Machine-learning estimates for real and hypothetical materials

According to ML-r2SCAN meta-GGA, a film of AuPb2 on ZnTe (001) has an interface energy of 0.40 J/m².

At the ML-r2SCAN meta-GGA level, a film of ZrVSi on InGaP2 (001) shows an interface energy of -0.38 J/m².

At the ML-r2SCAN meta-GGA level, a film of Ru on SiGe (001) shows an interface energy of 0.20 J/m².

According to ML-r2SCAN meta-GGA, a film of LaIr5 on diamond (110) has an interface energy of 3.72 J/m².